Estimated by a model fitted to DFT

ML-r2SCAN+rVV10 run on VH₂(111) [Fm-3m] deposited on HfSi(110) [Pnma] finished: interface separation energy = 1.99 J/m2
ML-r2SCAN+rVV10 run on WB₂(0001) [P6₃/mmc] deposited on PdCu₃(100) [Pm-3m] finished: interface separation energy = 4.61 J/m2
ML-r2SCAN+rVV10 run on BiO₂(100) [C2/c] deposited on Al₅C₃N(0001) [P6₃/mmc] finished: interface separation energy = 0.93 J/m2
ML-r2SCAN+rVV10 run on RuAl(100) [Pm-3m] deposited on Hf₃Ge(100) [P4₂/n] finished: interface separation energy = 5.9 J/m2
ML-r2SCAN+rVV10 run on I4/mmm K2MgH4(001) on F-43m VFeSb(100) finished: interface separation energy = 1.12 J/m2
ML-r2SCAN+rVV10 run on HoTl(100) [Pm-3m] deposited on CdF₂(110) [Fm-3m] (remark: this method failed a lab check: work of separation) finished: interface separation energy = 3.71 J/m2
ML-r2SCAN+rVV10 run on B₆As(10-11) [R-3m] deposited on CdS(110) [F-43m] finished: interface separation energy = 1.7 J/m2
ML-r2SCAN+rVV10 run on MoO₂(101) [P4₂/mnm] deposited on KHoS₂(10-14) [R-3m] (remark: this method failed a lab check: work of separation) finished: interface separation energy = 0.97 J/m2
ML-r2SCAN+rVV10 run on P63/mmc TaS2(0001) on Cmcm CaTi2O4(001) finished: interface separation energy = 2.12 J/m2
ML-r2SCAN+rVV10 run on Ir₃Si(110) [I4/mcm] deposited on LaCrO₃(100) [Pnma] (remark: this method failed a lab check: work of separation) finished: interface separation energy = 2.07 J/m2
ML-r2SCAN+rVV10 run on BaGeF₆(10-10) [R-3m] deposited on Ba₂OTe(001) [P4/nmm] finished: interface separation energy = 0.33 J/m2
ML-r2SCAN+rVV10 run on Ba₂Nb₅O₉(001) [P4/mmm] deposited on ZrO₂(001) [P4₂/nmc] (remark: this method failed a lab check: work of separation) finished: interface separation energy = 1.37 J/m2
ML-r2SCAN+rVV10 run on ZrMo₂(111) [Fd-3m] deposited on Mg₄Nb₂O₉(0001) [P-3c1] (remark: this method failed a lab check: work of separation) finished: interface separation energy = 2.49 J/m2
ML-r2SCAN+rVV10 run on KBrO₃(11-20) [R3m] deposited on BaCu₂S₂(100) [Pnma] finished: interface separation energy = 0.7 J/m2
ML-r2SCAN+rVV10 run on CuAl₂(101) [I4/mcm] deposited on Bi₂O₂S(110) [Pnnm] (remark: this method failed a lab check: work of separation) finished: interface separation energy = 0.96 J/m2
ML-r2SCAN+rVV10 run on Pt₂Si(100) [I4/mmm] deposited on BaS(100) [Fm-3m] (remark: this method failed a lab check: work of separation) finished: interface separation energy = 0.95 J/m2
ML-r2SCAN+rVV10 run on P-3m1 ZrTe2(0001) on P63mc AlN(0001)B (remark: this method failed a lab check: work of separation) finished: interface separation energy = 0.68 J/m2
ML-r2SCAN+rVV10 run on CrSb(10-10) [P6₃/mmc] deposited on LiI(100) [Fm-3m] (remark: this method failed a lab check: work of separation) finished: interface separation energy = 0.21 J/m2
ML-r2SCAN+rVV10 run on Au(100) [Fm-3m] deposited on NdSF(001) [P4/nmm] (remark: this method failed a lab check: work of separation) finished: interface separation energy = 0.96 J/m2
ML-r2SCAN+rVV10 run on CoSn(0001) [P6/mmm] deposited on PtIn₂(110) [Fm-3m] finished: interface separation energy = 2.54 J/m2
ML-r2SCAN+rVV10 run on YAg(110) [Pm-3m] deposited on NbRu(110) [P4/mmm] finished: interface separation energy = 3.2 J/m2
ML-r2SCAN+rVV10 run on Yb(110) [Fm-3m] deposited on Dy(10-10) [P6₃/mmc] finished: interface separation energy = 1.8 J/m2
ML-r2SCAN+rVV10 run on Bi₂OS₂(001) [P4/nmm] deposited on Ge(110) [Fd-3m] finished: interface separation energy = 0.49 J/m2
ML-r2SCAN+rVV10 run on Cu₂GeTe₃(101) [Imm2] deposited on Ge₄As₂Te₇(0001) [R-3m] (remark: this method failed a lab check: work of separation) finished: interface separation energy = 0.49 J/m2